Cs3LaB2S6 (P21/c) / ML-DFT-HSE06 / estimated minimum direct band gap 3.5 eV
HfV3Te3PtSe4 (P213) / ML-DFT-r2SCAN / interband imaginary permittivity ε″ at 3 eV 11